Learned estimates of DFT results for real and hypothetical materials (not calculations).

| crystal | symmetry | theory | estimated band gap [eV] |
|---|---|---|---|
| KBa2ReO6 | P21/c | ML-HSE06 hybrid DFT | 3.54 |